Compound & Symmetry & Functional & Formation enthalpy [eV per atom] \\
\hline
LaMgAl$_{2}$ & P4/mmm, No. 123 & ML-r2SCAN & -0.29 \\
Sr$_{3}$TaO$_{5}$ & P4/mbm, No. 127 & ML-r2SCAN & -3.02 \\
SrMg$_{9}$Nb$_{3}$Cr$_{3}$Ag$_{2}$ & I$\bar{4}$m2, No. 119 & ML-r2SCAN & 0.08 \\
CuH$_{15}$C$_{19}$N$_{3}$O$_{8}$ & C2/c, No. 15 & ML-r2SCAN+rVV10 & -0.31 \\
Rb$_{2}$Sn$_{2}$Hg$_{6}$S$_{11}$ & Pbcm, No. 57 & ML-r2SCAN+rVV10 & -0.54 \\
Cs6AlSb3 & P21/m & ML-r2SCAN+rVV10 & -0.61 \\
ZrPd3In & C2/m & ML-r2SCAN & -0.70 \\
AgPtF6 & C2/m & ML-r2SCAN+U & -1.44 \\
NF$_{3}$ & R3c, No. 161 & ML-r2SCAN & -0.54 \\
Zr7N8 & C2/m & ML-r2SCAN & -1.88 \\
Ca$_{2}$Ni$_{3}$RuP$_{4}$ & P$\bar{4}$m2, No. 115 & ML-r2SCAN & -0.87 \\
Y2Lu35Ge22 & P21 & ML-r2SCAN & -0.80 \\